Neural-network predictions for possibly hypothetical materials (not simulated directly)

non-crystalline niobium tantalum oxide (Ta/(Nb+Ta) = 0.46) by ML-r²SCAN+rVV10 (remark: a learned potential made the glass) -> mass density (ρ) 5.6 g/cm3
K2O [Fm-3m], (100) surface by ML-r2SCAN -> E_vac − E_VBM 1.7 eV
RbNbSe2 [P-6m2] by ML-r²SCAN+rVV10 -> modulus of rigidity (G) 40 GPa
Sc5Au4 [P41212], (001) surface by ML-r2SCAN -> surface energy σ 1.4 J m⁻²
MgMnMo3O8 [P2] by ML-HSE06 -> estimated band gap E_g 1.9 eV
Ca2Mn2B2N [C2/m] by ML-r2SCAN -> ω_p 2.4 eV
Pd4Au5In [P-1] by ML-r2SCAN -> ω_p 5.9 eV
Ca3LaTa2AlB3 [Cmcm], (001) surface by ML-r2SCAN -> surface energy σ 0.6 J m⁻²
PdSi–AlP(110) interface by ML-r2SCAN -> specific interfacial energy 1.0 J m⁻²
BN [F-43m], interstitial H by ML-r2SCAN (remark: further charges may be stable) -> trap level E_t − E_v (0/+) 3.7 eV
C in Ru at 900 K by ML-r2SCAN -> grain boundary segregation free energy -1.0 eV
Ca2TiNi8O13 [Ima2] by ML-r²SCAN+U -> effective mass of a hole (m*_h) 2.4 mₑ